Rough figures, taken from calculations and perturbed at random.

Q: What is the approximate HSE06 hybrid DFT association energy (P_Si (q = -3) + Si_Hf (q = -2) → (P_Si-Si_Hf) (q = -5), positive means attraction) for P on Si's site next to Si on Hf's site in HfSiO4 (I41/amd) (remark: P_Si–Si_Hf(-5) can rearrange into a lower defect; P_Si–Si_Hf(-5) may not be converged; some electrons of P_Si(-3) may be the host's own)? A: 1.37 eV.
What does approximate HSE06 hybrid DFT give for the association energy (Al_Ga (q = 0) + O_i (q = -2) → (Al_Ga-O_i) (q = -2), positive means attraction) of Al on Ga's site next to interstitial O in β-Ga2O3 (C2/m)? about -0.20 eV.
Result for the complex formed by gallium incorporated on the zirconium sublattice and hafnium incorporated on the zirconium sublattice in monoclinic ZrO2, approximate r2SCAN meta-GGA level, association energy (Ga_Zr (q = -1) + Hf_Zr (q = 0) → (Ga_Zr-Hf_Zr) (q = -1), positive means attraction): 0.23 eV.
Checked the approximate PBE0 association energy (F_O (q = -1) + N_O (q = -1) → (F_O-N_O) (q = -2), positive means attraction) for the complex formed by fluorine incorporated on the oxygen sublattice and nitrogen incorporated on the oxygen sublattice in cubic Y2O3 (No. 206) and got about -0.25 eV.
